Formula  Symmetry  Case  Theory  Remark  Result
VN(100) contact to PtS2 monolayer  -  -  ML-r2SCAN+rVV10  -  unrelaxed work of separation 0.9 J/m²
monoclinic Cu2SiSe3(010)/cubic ZnSe(110) stack  -  -  ML-r2SCAN+rVV10  this method failed a lab check  work of separation 1.0 J/m²
Sb2TeS2  Pnma  -  ML-GW (G0W0@HSE06)  -  predicted band gap 0.9 eV
Cs2CN2(20-1) surface  C2/m, monoclinic  -  ML-r2SCAN  -  surface energy 0.2 J/m²
YRh2/AlGaN2(000-1) Schottky contact  -  -  ML-r2SCAN  -  interface energy 1.1 J/m²
Bi3Se4  P63/m  -  ML-r2SCAN  -  mean linear thermal expansion at 300 K 19 ppm/K
NaSrCl3  R3c  -  ML-r2SCAN  -  electronic permittivity 2.5
thallium in hexagonal close-packed cobalt at 550 K  -  -  ML-r2SCAN  -  free energy of segregation to grain boundaries -0.8 eV
amorphous Lu89Y11 oxide  -  -  ML-r2SCAN+rVV10  a learned potential made the glass  Young's modulus 118 GPa
AlY2La(001) surface  Pmmn, orthorhombic  -  ML-RPBE  -  adsorption energy of CO by RPBE -2.3 eV
InRe3As5N  P4mm, tetragonal  -  ML-r2SCAN+rVV10  -  bulk modulus 155 GPa
amorphous Sn36In33Ga31 oxide  -  -  ML-r2SCAN+rVV10  a learned potential made the glass  formation energy -1.8 eV/atom
Sr2CoCuNi2Pt  P4/mmm  (110) surface  ML-r2SCAN  -  adsorption energy of CO by r2SCAN -2.2 eV
NpPaMnS6  C2/c, monoclinic  -  ML-r2SCAN+U  -  hole mass 2.4 m_e
Be5Te4Se  Cmmm, orthorhombic  -  ML-r2SCAN+rVV10  -  hole mass 0.4 m_e
ErRbO2  R-3m, rhombohedral  point defect O_i  ML-HSE06  further charges may be stable; 4f levels left out  transition level above valence band (+1/0) 0.7 eV
Sb solute in Au at 550 K  -  -  ML-r2SCAN  -  free energy of segregation to grain boundaries -0.4 eV
Ca12Mg4Si3Sn4Ge  R3m, rhombohedral  -  ML-r2SCAN  -  hole mass 0.9 m_e
I-42d AgInS2(101) on F-43m InAs(110)  -  -  ML-r2SCAN+rVV10  this method failed a lab check  work of separation 0.7 J/m²
InCsF4  Cmcm, orthorhombic  -  ML-r2SCAN  -  hole mass 5 m_e
MoIn/amorphous ZrO2 interface  -  -  ML-r2SCAN  a learned potential made the glass; this method failed a lab check  effective work function 4.0 eV
Cr2Cs6O7(201) surface  C2, monoclinic  -  ML-r2SCAN+rVV10  -  ionization potential 1.5 eV
Tm4Ba3O9  R3, rhombohedral  Tm vacancy hopping, ion charge: 3, path: the easiest  ML-r2SCAN on a learned potential's paths  -  migration barrier 2.7 eV
BaSrHfFeCN2H(101) surface  P4/nmm, tetragonal  -  ML-r2SCAN  -  work function 2.4 eV